Machine-learning estimates, not calculations

| compound | space group | system | method | remark | result |
|---|---|---|---|---|---|
| orthorhombic Si2N2O | - | N interstitial beside substitutional Mg on the Si sublattice | ML-estimated HSE06 | - | energy gain upon Mg_Si(-1) + N_i(0) → Mg_Si–N_i(-1) 1.88 eV |
| α-Al2O3 | - | first-neighbour pair formed by Na substituting for Al and one Sr atom in place of a host Al atom | ML-HSE06 | - | binding energy (Fermi level at the conduction band's bottom) -0.53 eV |
| monoclinic HfO2 | P21/c | Re on Hf's site next to Zr on Hf's site | ML-predicted HSE06 | shallow levels aren't counted | E(-1/-2) − E_VBM 5.06 eV |
| β-Ga2O3 | - | Y substituting for Ga immediately neighbouring Nb at a site normally held by Ga | ML-predicted HSE06 | - | binding energy for E_F pinned at the conduction band's bottom 0.12 eV |
| tungstenite (WS2) | P63/mmc | As on S's site next to Be on W's site | estimated HSE06 | - | binding energy (positive if they attract) (As_S(0) + Be_W(-1) → As_S–Be_W(-1)) 0.91 eV |
| hexagonal La2O3 | P-3m1 | Zr-on-La substitution directly beside the Re-on-La substitution | ML-HSE06 | shallow levels aren't counted | +1/0 level relative to the VBM 4.37 eV |
| zinc-blende ZnTe | - | interstitial F beside substitutional C on the Te sublattice | ML-predicted HSE06 | shallow levels aren't counted | -1/-2 ionization level above the VBM 1.13 eV |
| wurtzite BeO | P63mc | nearest-neighbour pair of one Hf atom in place of a host Be atom and a single Se atom replacing O | ML-predicted HSE06 | shallow levels aren't counted | transition level above valence band (-1/-2) 8.56 eV |
| rutile SnO2 | - | Ba replacing a Sn atom next to a F atom occupying an O site | estimated HSE06 | - | pair binding energy for a Fermi level at the conduction band's bottom 1.59 eV |
| GaN | - | Mg-for-Ga substitution complexed with interstitial vanadium | estimated DFT-HSE06 | shallow levels aren't counted | transition level ε(+/0) measured from the VBM 2.61 eV |
| 3C-SiC | - | nearest-neighbour pair of Cl at a site normally held by C and the Cl-on-C substitution | ML-estimated HSE06 | - | energy lowering upon pairing, Cl_C(+1) + Cl_C(+2) → Cl_C–Cl_C(+3) -0.26 eV |
| argutite (GeO2) | - | pair made of interstitial vanadium and an Y dopant on a Ge site | ML-predicted HSE06 | - | binding energy (positive if they attract) (Y_Ge(-1) + vanadium_i(+2) → Y_Ge–vanadium_i(+1)) 1.15 eV |